Estimates, from a fitted model

For each compound: ML-estimated band gap [eV]; ML-estimated formation enthalpy [eV/atom]
TaPt$_{2}$NaO$_{6}$ is 1.59 -1.66
Ge$_{0.1}$Ba$_{0.9}$Se$_{0.9}$S$_{0.1}$ is 2.54 -2.12
Al$_{1.95}$Cu$_{0.03}$S$_{2.97}$ is 3.55 -1.33
NaKSb$_{8}$Se$_{13}$ is 1.18 -0.41
SnAg$_{2}$CdSe$_{4}$ is 1.05 -0.38
Si$_{2}$Se$_{3}$V$_{6}$Cl$_{25}$ is 1.89 -1.29
CdIn$_{2}$S$_{3.88}$Se$_{0.12}$ is 2.30 -0.79
Rb$_{3}$P is 0.87 -0.34